# Output of a DFT surrogate for materials that may not exist

Calculations on a monoclinic Y2SiO5(20-1)/cubic Li2Te(111) heterostructure with ML-r2SCAN+rVV10 with HSE06 band edges yield a valence band step from Li2Te to Y2SiO5 of -2.80 eV. Calculations on a half-Heusler NbFeSb(110)/rhombohedral RbTmS2(10-14) heterostructure with ML-r2SCAN+rVV10 with HSE06 band edges (remark: 4f levels left out) yield a valence band step from RbTmS2 to NbFeSb of 1.90 eV. Calculations on a trigonal MgI2(0001)/tetragonal BiOF(001) heterostructure with ML-r2SCAN+rVV10 with HSE06 band edges yield a valence band step from BiOF to MgI2 of 0.75 eV. Calculations on F-43m GaSb(110) on P-1 In4Sn3O12(01-1) with ML-r2SCAN+rVV10 with HSE06 band edges yield a valence band step from In4Sn3O12 to GaSb of 3.18 eV. With ML-r2SCAN+rVV10 with HSE06 band edges, we obtain for a cubic MgS(100)/rhombohedral In2O3(0001) heterostructure a valence band step from In2O3 to MgS of 1.64 eV. Calculations on a cubic CeO2(110)/trigonal SiO2(10-10) heterostructure with ML-r2SCAN+rVV10 with HSE06 band edges yield a valence band step from SiO2 to CeO2 of 0.36 eV. With ML-r2SCAN+rVV10 with HSE06 band edges, we obtain for a rhombohedral Ba2BiSbO6(10-14)/orthorhombic Sr2Ge(100) heterostructure a valence band step from Sr2Ge to Ba2BiSbO6 of -1.91 eV. With ML-r2SCAN+rVV10 with HSE06 band edges, we obtain for a PbFCl-type LaSF(001)/cubic SrN2O6(110) heterostructure a valence band step from SrN2O6 to LaSF of 2.64 eV.